Neural-network predictions for materials that may not exist (not first-principles results):

Formula, Space group, Functional, Remark, Result
Nb3Al on amorphous HfO2 with 2 O/nm² between them, -, ML-r²SCAN, a learned potential made the glass, unrelaxed work of separation 2.99 J/m²
MgMnSnCl₃F₃, "P3̄1c, no. 163", ML-r2SCAN+U, -, hole mass 1.62 m_e